The following values are all machine-learning estimates of the named functional's results, rather than calculations or measurements. Some random noise has been added.

In the case of the interface between CuZn(110) and TaN(001) (rock salt type) containing a sheet density of 5.2e14 hydrogen atoms per cm² (remark: not checked against measurements), the relaxed interfacial work of separation from ML-estimated r2SCAN is 1.30 J m⁻².
As for Cu on Ge's site next to Zn on Ge's site in zinc-blende SiGe (F-43m, an ordered alloy), the binding energy of the complex (energy released on pairing) for neutral pair from neutral constituents with ML-estimated HSE06 comes out at about 0.7 eV.
[ML-estimated HSE06] The association energy (neutral defects, > 0 is attractive) for interstitial carbon paired with interstitial chromium in c-BN is 5.2 eV.
We report the ML-estimated HSE06 pairing energy (neutral pair from neutral constituents, energy released on pairing) for Nb_Ge–Bi_Ge in diamond-cubic germanium as 1.0 eV.
At the ML-estimated r2SCAN level, the dopant segregation energy (best interface site relative to the semiconductor interior, negative if the interface is preferred) for one bismuth atom in place of a host Si atom placed at the PtIn2-on-Si(111) interface (remark: an idealized interface) is about -1.19 eV.
Checked the ML-estimated HSE06 pairing energy for neutral pair from neutral constituents (positive if bound) for H on O's site next to interstitial W in rutile GeO2 (P42/mnm) and got about 2.8 eV.
Within the ML-estimated r²SCAN+rVV10 approximation, the work of separation for Ru(0001) on rhombohedral perovskite-type LaAlO3(10-14) with 11.5 silicon atoms per square nanometre where the two meet (remark: this method failed a lab check: a work of adhesion's change between two substrates) takes the value 2.03 J m⁻².
ML-estimated r²SCAN+rVV10 relaxed separation energy per unit area for the Pb(111)/rock salt-type MgO(110) boundary decorated with an amount of boron equivalent to 0.57 ML (remark: this method failed a lab check: a work of adhesion's change between two substrates): about 1.2 J m⁻².
For the interfacial work of separation for Ag(111) bonded to fluorite-type NiSi2(111) with 4.0e14 atoms/cm² of magnesium in between (remark: not checked against measurements), the ML-estimated r2SCAN value is 1.2 J m⁻².
When the complex formed when an interstitial silver atom joins the vacancy-dopant cluster InV in diamond-cubic germanium (Fd$\bar{3}$m) is treated with ML-estimated HSE06, the attachment energy (one extra neutral interstitial joining a neutral cluster, positive if bound) is 2.5 eV.
What does ML-estimated HSE06 give for the pairing energy (positive if bound) for neutral defects of Cu on B's site next to Ta on B's site in h-BN? 5.03 eV.
